Surrogate-model predictions

2H-AlN, (As_Al–Naᵢ) defect complex
functional: ML-predicted DFT-HSE06
pairing energy for neutral pair from neutral constituents (isolated defects minus complex): 1.73 eV

ferroelectric orthorhombic HfO₂, (La_Hf–Nb_Hf) defect complex
functional: ML-estimated DFT-HSE06
pairing energy for La_Hf⁻¹ + Nb_Hf⁻² → (La_Hf-Nb_Hf)⁻³ (isolated defects minus complex): 0.08 eV